formula	space group	case	functional	predicted surface bandgap Eg [eV]
Ba2V2TeO9	P-1	(20-1) surface	ML-r²SCAN	3.1
H12 Sb2 Zn1 (100) surface	P-1	-	ML-r²SCAN+rVV10	4.2
C4H14GaN8Zn6 (010) surface	P-1	-	ML-r²SCAN+rVV10	2.6
Ba1 Cr1 Mn2 O5 (102) surface	P4/mmm	-	ML-r²SCAN+U	0.8
Ga2 Se1 Te2 (100) surface	I4_1md	-	ML-r²SCAN+rVV10	1.3
Au1 Cu1 S4 (001) surface	P2_1/m	-	ML-r²SCAN	0.4
Al1 Pa1 S4 (301) surface	I4_1/amd	-	ML-r²SCAN	1.2
Co1 La2 Mn1 S5 (101) surface	I4/mcm	-	ML-r²SCAN	0.3
In2 P4 Sr3 (100) surface	C2/c	-	ML-r²SCAN	1.4
Cr2 Cs1 O8 Y1 (11-1) surface	P2/c	-	ML-r²SCAN	2.5
Mg1 P1 (001) surface	Pbca	-	ML-r²SCAN	1.1
Sb2TeSe2	C2/m	(100) surface	ML-r²SCAN+rVV10	0.6
SbC2N2F5	Cmcm	(021) surface	ML-r²SCAN+rVV10	4.8
F4 Ti1 (211) surface	I4_1/a	-	ML-r²SCAN+U	4.5
Li1 O4 P1 Sr1 (10-10) surface	P6_3	-	ML-r²SCAN	4.4
Cu2SiSe2S	Cmc21	(310) surface	ML-r²SCAN	0.8